Please note that all values here are machine-learned estimates of the indicated method's results, not actual calculations or measurements. Some random noise has been added.

As for the Pd_Si–Va_Ge complex in zinc-blende SiGe (F-43m, cubic, chemically ordered alloy), the binding energy (positive if they attract) (between neutral defects) with ML-HSE06 comes out at 2.3 eV.
The trap binding energy (last interstitial only, all species neutral, positive if trapped) obtained with ML-HSE06 for one cobalt atom in an interstitial position attached to a vacancy with two In on neighbouring lattice sites in diamond cubic elemental silicon (Fd3̄m, No. 227) is about 2.4 eV.
Applied to the Co_{i}-Re_{Ge} complex in α-Ge, ML-HSE06 gives the binding energy Eb for neutral pair from neutral constituents (> 0 is attractive) as 1.8 eV.
Modelling the Hf-As pair (Hf_Ge–As_Si) in zinc-blende Si0.5Ge0.5 (alloy in an ordered configuration) with ML-HSE06, one finds that the binding energy (positive = bound) for neutral pair from neutral constituents is about 0.99 eV.
According to ML-HSE06, the E_b (isolated defects minus complex) for neutral defects for a complex of the Zn interstitial and a Ba-for-Si substitution in zincblende Si₀.₅Ge₀.₅ (an ordered alloy) equals 2.7 eV.
For Be on Si's site next to W on Si's site in diamond cubic Si (Fd-3m), ML-HSE06 gives the binding energy of the complex for neutral pair from neutral constituents (positive = bound) as 0.7 eV.
We consider a Na–Ta defect pair (Na_Ge–Ta_i) in germanium, for which the ML-HSE06 binding energy (positive if they attract) (between neutral defects) is 2.42 eV.
The binding energy (neutral pair from neutral constituents, positive = bound) for an As–O defect pair (As_Ge–O_i) in zincblende Si0.5Ge0.5 (F-43m, an ordered alloy), according to ML-HSE06, is 0.5 eV.
As for the vanadium interstitial paired with As on a lattice site in silicon-I, the pairing energy for neutral defects (energy released on pairing) with ML-HSE06 comes out at 0.56 eV.
The ML-HSE06 data give the binding energy of the added interstitial for the defect in diamond-cubic germanium made by adding a single sodium interstitial to a vacancy whose nearest neighbours include two As (remark: all defects neutral) as about 1.4 eV.
Within the ML-HSE06 approximation, the binding energy (positive if they attract) (between neutral defects) for a complex of a Bi-for-Ge substitution and an interstitial Sc atom (Bi_Ge–Sc_i) in zinc-blende SiGe (atomically ordered alloy) takes the value 0.4 eV.
Method: ML-HSE06; property: binding energy of the complex (neutral defects, isolated defects minus complex); structure: a Zr interstitial defect next to a Ti interstitial defect in α-germanium; value: about 1.7 eV.
Based on ML-HSE06, the E_b (neutral defects, > 0 is attractive) for the complex formed by Sb incorporated on the Ge sublattice and an Ag interstitial in zinc-blende Si0.5Ge0.5 (F-43m, ordered arrangement of the alloy atoms) is estimated at 0.34 eV.
Entry for the Cr<sub>Si</sub>–Ni<sub>i</sub> pair in zinc blende GeSi (F-43m, cubic, ordered alloy): ML-HSE06 binding energy of the complex (positive means attraction) for neutral pair from neutral constituents = 1.60 eV.
